Approximate values from a learned model for possibly hypothetical materials.

With an ML model of a dielectric-dependent hybrid+SOC, we obtain for β-(In₀.₁₂₅Ga₀.₈₇₅)₂O₃/β-(Al₀.₇₅In₀.₂₅)₂O₃ (substrate: β-Al₀.₇₅In₀.₂₅GaO₃(010)) (remark: this method failed a lab check) a CBO (β-Al₁.₅In₀.₅O₃ − β-In₀.₂₅Ga₁.₇₅O₃) of 1.05 eV. Calculations on PaOBr₂Cl (space group #12) with ML-HSE06 yield a predicted electronic band gap of 3.13 eV. Calculations on the (311) surface of MgCdS2 (space group Cm) with ML-RPBE yield a DFT-RPBE OH adsorption energy of 1.03 eV. Calculations on I4/mmm Sr₄P₂O(101) covered by R3̄c GaF₃(112̄0), lattice match 2 with ML-r2SCAN+rVV10 (remark: this method failed a lab check) yield an interfacial work of separation of 1.69 J/m².